Surrogate-model predictions for materials that may not exist.

When Ca3Te2O (#164) is calculated with ML-r²SCAN and r²SCAN+rVV10, the electronic permittivity is 5.56.

We ran ML-DFT-HSE06 on C8H16Cl5NbO2 (#2) and found that its electronic permittivity is 2.74.

When LiAs3O8 (C2/c) is calculated with ML-DFT-HSE06, the electronic permittivity is 3.72.

When Ca2AcBiO6 (R3) is calculated with ML-DFT-r2SCAN, the electronic permittivity is 4.10.

When SiHg4Sb2O9 (#19) is calculated with ML-DFT-HSE06, the electronic permittivity is 4.34.

When TiF4 (#43) is calculated with ML-DFT-r2SCAN, the electronic permittivity is 2.42.

We ran ML-DFT-r2SCAN on In3Nb4ScMg8O24 (#15) and found that its electronic permittivity is 4.06.

We ran ML-DFT-HSE06 on CdCrP2O8 (#12) and found that its electronic permittivity is 4.02.

We ran ML-r²SCAN and r²SCAN+rVV10 on AuCsF4 (#15) and found that its electronic permittivity is 2.44.

When SrCa2As2O8 (#148) is calculated with ML-DFT-HSE06, the electronic permittivity is 3.09.

We ran ML-DFT-HSE06 on BiS2 (#36) and found that its electronic permittivity is 10.7.

We ran ML-DFT-HSE06 on TaKH2Cl8 (#2) and found that its electronic permittivity is 2.87.

When VZn2O3N (#62) is calculated with ML-DFT-HSE06, the electronic permittivity is 4.42.

When RbHSe3O2 (P21/c) is calculated with ML-DFT-HSE06, the electronic permittivity is 3.61.

When In2BaO4 (#227) is calculated with ML-DFT-HSE06, the electronic permittivity is 3.69.

We ran ML-DFT-r2SCAN on NbY3Ge4O14 (#61) and found that its electronic permittivity is 4.20.

We ran ML-DFT-r2SCAN on ZnInGaSe4 (I-4) and found that its electronic permittivity by r2SCAN is 6.75.

We ran ML-DFT-HSE06 on Dy2Se2O7 (#227) and found that its electronic permittivity is 4.85.

When CsTlSe3 (C2/c) is calculated with ML-r²SCAN and r²SCAN+rVV10, the electronic permittivity is 6.73.

When CaTiAs2O8 (#12) is calculated with ML-DFT-r2SCAN, the electronic permittivity is 3.70.

When BiCo2Sc2O9 (#5) is calculated with ML-DFT-r2SCAN, the electronic permittivity is 8.2.

We ran ML-r²SCAN+U and HSE06 on CaW4S12 (P1) and found that its electronic permittivity is 7.17.

We ran ML-DFT-r2SCAN on K16TiSi7Te8S16 (Cm) and found that its electronic permittivity by r2SCAN is 3.87.

When CaCrTi(PO4)3 (R3c) is calculated with ML-DFT-HSE06, the electronic permittivity is 3.14.